Surrogate-model predictions

ML-r2SCAN gives migration of the In_Si–v_Si pair in diamond-cubic silicon (1+ charge state) a migration barrier of 2 eV. estimated HSE06 gives migration of the Te_O–v_O pair in monoclinic hafnium dioxide (neutral charge state) a migration barrier of 3.71 eV. surrogate HSE06 gives a defect pair of a phosphorus-on-indium antisite and antimony replacing indium in ZB indium(III) phosphide (remark: shallow levels aren't counted) a transition level above valence band (+3/+2) of 0.27 eV. surrogate HSE06 predicts that a defect pair of bromine replacing oxygen and carbon replacing oxygen in B1 magnesia has a binding energy (positive if they attract) (Br_O(+1) + C_O(0) → Br_O–C_O(+1)) of 0.73 eV. ML-estimated HSE06 predicts that Te on O's site next to interstitial N in alpha-quartz GeO2 (space group P3121) (remark: shallow levels aren't counted) has a transition level below conduction band (0/-1) of 1.85 eV. ML-predicted HSE06 gives migration of the C_Ga–v_Ga pair in zinc-blende gallium(III) phosphide (2- charge state) a migration barrier of 2.94 eV. estimated HSE06 gives a defect pair of calcium replacing carbon and magnesium replacing silicon in 4H-silicon carbide a binding energy (positive if they attract) (Ca_C(0) + Mg_Si(-1) → Ca_C–Mg_Si(-1)) of 2.35 eV. estimated HSE06 predicts that a defect pair of calcium replacing boron and magnesium replacing boron in c-boron nitride has a binding energy (positive if they attract) (between neutral defects) of 1.4 eV. surrogate HSE06 gives Al on Si's site next to In on Si's site in Si2N2O (space group Cmc21) a binding energy (positive if they attract) (Al_Si(-1) + In_Si(-1) → Al_Si–In_Si(-2)) of -0.84 eV. ML-predicted r2SCAN predicts that migration of the antimony interstitial in corundum aluminium oxide (3+ charge state) has a migration barrier of 3.17 eV. ML-HSE06 gives a defect pair of gallium replacing indium and the vanadium interstitial in bixbyite indium sesquioxide a binding energy (positive if they attract) (Fermi level at mid-gap) of 0.55 eV. estimated HSE06 gives Ge on C's site next to Sb on C's site in C (space group Fd-3m) a binding energy (positive if they attract) (Ge_C(0) + Sb_C(+1) → Ge_C–Sb_C(+1)) of -2.87 eV. ML-estimated HSE06 predicts that a defect pair of zirconium replacing gallium and the nickel interstitial in beta-gallia (space group C2/m) has a binding energy (positive if they attract) (Zr_Ga(+1) + Ni_i(0) → Zr_Ga–Ni_i(+1)) of 0.07 eV. ML-r2SCAN gives migration of the bismuth interstitial in β-silicon nitride (1+ charge state) a migration barrier of 0.18 eV. ML-predicted HSE06 gives As on O's site next to Nb on La's site in hexagonal La2O3 (space group P-3m1) a binding energy (positive if they attract) (As_O(-1) + Nb_La(-1) → As_O–Nb_La(-2)) of 1.04 eV. ML-predicted HSE06 predicts that a defect pair of tin replacing aluminum and the carbon interstitial in wurtzite aluminum nitride (space group P63mc) (remark: shallow levels aren't counted) has a transition level above valence band (+1/0) of 2.84 eV. ML-predicted HSE06 gives a defect pair of a lanthanum-on-oxygen antisite and zinc replacing aluminum in rhombohedral lanthanum aluminum oxide (space group R-3c) a binding energy (positive if they attract) (La_O(+3) + Zn_Al(-1) → La_O–Zn_Al(+2)) of 1.41 eV. ML-estimated HSE06 gives a defect pair of niobium replacing hafnium and a missing hafnium atom in zircon-type hafnium orthosilicate a binding energy (positive if they attract) (Fermi level at the conduction band's bottom) of -1.55 eV. surrogate HSE06 predicts that a defect pair of tantalum replacing tin and the copper interstitial in rutile stannic oxide has a binding energy (positive if they attract) (Ta_Sn(+1) + Cu_i(+1) → Ta_Sn–Cu_i(+2)) of -0.15 eV. ML-predicted HSE06 gives a defect pair of gallium replacing hafnium and manganese replacing zirconium in ordered Hf0.5Zr0.5O2 (space group Pc) (long-range-ordered alloy) (remark: shallow levels aren't counted) a transition level above valence band (-3/-4) of 4.73 eV. ML-HSE06 gives K on Be's site next to Re on Be's site in wurtzite BeO (space group P63mc) (remark: shallow levels aren't counted) a transition level above valence band (+1/0) of 4.43 eV. ML-predicted r2SCAN predicts that migration of the argon interstitial in zinc-blende cadmium telluride (neutral charge state) has a migration barrier of 0.77 eV. surrogate HSE06 predicts that Ba migration by the interstitial mechanism in CaF2 (space group Fm-3m) (fluorite-type, charge +2) has a migration barrier of 2.33 eV. estimated HSE06 gives a defect pair of fluorine replacing nitrogen and rhenium replacing gallium in α-gallium(III) nitride (remark: shallow levels aren't counted) a transition level above valence band (+2/+1) of 1.92 eV.